Surrogate-model predictions

The lanthanum–vacancy complex (LaGa–VIn) in CuAu-I ordered In$_{0.5}$Ga$_{0.5}$As (ordered alloy phase) was studied in surrogate HSE06 hybrid DFT, where its binding energy of the complex (($\mathrm{La_{Ga}}$-$\mathrm{V_{In}}$)$^{-1}$ from $\mathrm{La_{Ga}}^{0}$ + $\mathrm{V_{In}}^{-1}$, energy cost of separating the pair) equals 0.61 eV. B on Hf's site next to Lu on Hf's site in HfO2 [Pca21] was studied in surrogate HSE06 hybrid DFT (remark: shallow levels aren't counted), where its (−2/−3) triple acceptor level above the valence band equals 5.54 eV. Within ML-predicted HSE06 hybrid DFT, the calcium–fluorine complex (CaSi–FO) in α-quartz SiO$_{2}$ (remark: shallow levels aren't counted) is found to have a (+2/+1) double donor level above the valence band of 0.45 eV. $\mathrm{Sc_{i}}$ diffusion in Si [No. 227] (diamond-cubic, singly positive) was studied in ML-predicted HSE06 hybrid DFT, where its migration barrier equals 1.64 eV. The boron–nitrogen complex (BAl–NO) in theta-Al$_{2}$O$_{3}$ was studied in ML-HSE06 hybrid DFT, where its binding energy of the complex (($\mathrm{B_{Al}}$-$\mathrm{N_{O}}$)$^{+1}$ from $\mathrm{B_{Al}}^{0}$ + $\mathrm{N_{O}}^{+1}$, energy cost of separating the pair) equals 0.86 eV. Within ML-HSE06 hybrid DFT, the beryllium–gallium complex (BeZr–GaHf) in ordered Hf$_{0.5}$Zr$_{0.5}$O$_{2}$ [No. 7] (ordered alloy phase) is found to have a binding energy of the complex (($\mathrm{Be_{Zr}}$-$\mathrm{Ga_{Hf}}$)$^{-1}$ from $\mathrm{Be_{Zr}}^{0}$ + $\mathrm{Ga_{Hf}}^{-1}$, energy cost of separating the pair) of 0.9 eV. Within ML-estimated HSE06 hybrid DFT, the fluorine–potassium complex ($\mathrm{F_{O}}$–$\mathrm{K_{i}}$) in monoclinic Ga$_{2}$O$_{3}$ is found to have a binding energy of the complex (E$_{F}$ at the CBM, energy cost of separating the pair) of -0.36 eV. The hafnium–zirconium complex (HfGa–ZrGa) in alpha-GaN was studied in ML-predicted HSE06 hybrid DFT (remark: shallow levels aren't counted), where its (+2/+1) double donor level above the valence band equals 3.01 eV. Within ML-estimated HSE06 hybrid DFT, a manganese interstitial neighboring a vanadium interstitial in bixbyite In$_{2}$O$_{3}$ (remark: shallow levels aren't counted) is found to have a (+3/+2) triple donor level below the conduction band of 0.77 eV. The tin–oxygen complex ($\mathrm{Sn_{C}}$–$\mathrm{O_{i}}$) in 4H-SiC was studied in surrogate HSE06 hybrid DFT, where its binding energy of the complex (($\mathrm{Sn_{C}}$-$\mathrm{O_{i}}$)$^{+2}$ from $\mathrm{Sn_{C}}^{+1}$ + $\mathrm{O_{i}}^{+1}$, energy cost of separating the pair) equals 1.15 eV. Migration of the $\mathrm{Si_{N}}$–$\mathrm{V_{N}}$ pair in AlN [No. 186] (wurtzite, doubly positive) was studied in ML-predicted r2SCAN meta-GGA, where its migration barrier equals 3.7 eV. Within ML-estimated HSE06 hybrid DFT, the arsenic–fluorine complex ($\mathrm{As_{O}}$–$\mathrm{F_{i}}$) in monoclinic ZrO$_{2}$ (remark: shallow levels aren't counted) is found to have a (+1/0) donor level above the valence band of 2.5 eV. Within ML-r2SCAN meta-GGA, Co migration by the interstitial mechanism in Si2N2O [Cmc21] (orthorhombic, charge +2) is found to have a migration barrier of 0.43 eV. Within estimated HSE06 hybrid DFT, the titanium–fluorine complex ($\mathrm{Ti_{Ge}}$–$\mathrm{F_{i}}$) in diamond-cubic Ge [No. 227] (remark: shallow levels aren't counted) is found to have a (+1/−1) transition level above the valence band of 0.19 eV. Substitutional chlorine neighboring a vanadium interstitial in C [No. 227] was studied in ML-estimated HSE06 hybrid DFT, where its binding energy of the complex (E$_{F}$ at midgap, energy cost of separating the pair) equals 2.79 eV.